1. Ca₅PdNiTe₇ (space group R3m): ML-r2SCAN+rVV10 cohesion energy 3.98 eV atom⁻¹
2. Y₂Zn₄GaLa (space group P3̄m1): ML-r2SCAN meta-GGA cohesion energy 3.08 eV atom⁻¹
3. SbRu₃ (space group Cmcm): ML-r2SCAN meta-GGA cohesion energy 5.20 eV atom⁻¹
4. Ca₅Y₃S₈ (space group R3̄m): ML-r2SCAN meta-GGA cohesion energy 5.28 eV atom⁻¹
5. Ba12V4O19 (space group C2/m): ML-r2SCAN meta-GGA cohesion energy 5.71 eV atom⁻¹
6. Ca₂MoTeO₈ (space group P2): ML-r2SCAN meta-GGA cohesion energy 5.17 eV atom⁻¹
7. CuNbCO₅ (space group C2/c): ML-r2SCAN+rVV10 cohesion energy 5.98 eV atom⁻¹
8. Re₃C₄ (space group P6₃/mmc): ML-r2SCAN meta-GGA cohesion energy 7.43 eV atom⁻¹
9. MgYZn (space group P4̄m2): ML-r2SCAN meta-GGA cohesion energy 2.66 eV atom⁻¹
10. Sr₃Y₂SnSe₄O₄ (space group P2₁2₁2₁): ML-r2SCAN meta-GGA cohesion energy 5.29 eV atom⁻¹
11. Sr₃NiTa₂O₉ (space group P3̄m1): ML-r2SCAN meta-GGA cohesion energy 6.52 eV atom⁻¹
12. TiFeIrBa (space group F-43m): ML-r2SCAN meta-GGA cohesion energy 4.77 eV atom⁻¹
13. In₃₃As₂₈O₇ (space group R3): ML-r2SCAN+rVV10 cohesion energy 3.32 eV atom⁻¹
14. LaYAl₂Bi₄ (space group Pm): ML-r2SCAN+rVV10 cohesion energy 3.84 eV atom⁻¹
15. MgAlPtIn (space group F4̄3m): ML-r2SCAN meta-GGA cohesion energy 3.89 eV atom⁻¹
16. Sc3MnCo8 (space group P3m1): ML-r2SCAN meta-GGA cohesion energy 4.67 eV atom⁻¹
17. Li₂CdPbSe₂S₂ (space group P2/c): ML-r2SCAN meta-GGA cohesion energy 3.05 eV atom⁻¹
18. Mg13Pt2 (space group P-1): ML-r2SCAN meta-GGA cohesion energy 2.46 eV atom⁻¹
19. Rb2(SH)(SeH) (space group Pm): ML-r2SCAN+rVV10 cohesion energy 2.86 eV atom⁻¹
20. CaLaSbO5 (space group Pnma): ML-r2SCAN meta-GGA cohesion energy 5.61 eV atom⁻¹
21. Zn₂HfO₄ (space group P4₁22): ML-r2SCAN meta-GGA cohesion energy 5.42 eV atom⁻¹
22. Y4Se2Ag5 (space group P2/m): ML-r2SCAN meta-GGA cohesion energy 4.02 eV atom⁻¹
23. Ru₆Zn₂Ir (space group P6̄2m): ML-r2SCAN meta-GGA cohesion energy 5.29 eV atom⁻¹
24. Sc2NiRu3 (space group R-3m): ML-r2SCAN meta-GGA cohesion energy 5.69 eV atom⁻¹
25. Hf₂Ta₁₀Si₃Ni₁₅ (space group P3̄m1): ML-r2SCAN meta-GGA cohesion energy 6.35 eV atom⁻¹
26. Nb₂MoO (space group P6₃22): ML-r2SCAN meta-GGA cohesion energy 6.31 eV atom⁻¹
27. Pt₅InBi (space group Fmm2): ML-r2SCAN meta-GGA cohesion energy 4.95 eV atom⁻¹
28. TiTaNiPt (space group P4mm): ML-r2SCAN meta-GGA cohesion energy 6.30 eV atom⁻¹
29. LiAs₄N₇ (space group P1̄): ML-r2SCAN+rVV10 cohesion energy 3.86 eV atom⁻¹
30. SiMo6Re2C9 (space group P-62m): ML-r2SCAN meta-GGA cohesion energy 6.87 eV atom⁻¹
31. NaAuSe₂ (space group C2/m): ML-r2SCAN+rVV10 cohesion energy 3.15 eV atom⁻¹
32. Zn₂₂Ni₄Sb₄Ru (space group P2/m): ML-r2SCAN meta-GGA cohesion energy 2.24 eV atom⁻¹